# ML estimates for materials that may not exist

Formula	Space group	Theory	Result
CuIn4Sb4S	P63/mmc	ML-r²SCAN+rVV10	wavelength (dip in reflectance) 537 nm
Ba3ZnGeN4	Pnna	ML-r2SCAN meta-GGA	mean longitudinal polar phonon 42 meV
rhombohedral CuV$_2$Y$_2$Si$_2$	R3, no. 146	ML-r2SCAN meta-GGA	cohesive energy 4.9 eV/atom
CaRhIn6	P4/mmm	ML-r2SCAN meta-GGA	reflectance (650 nm) 59 %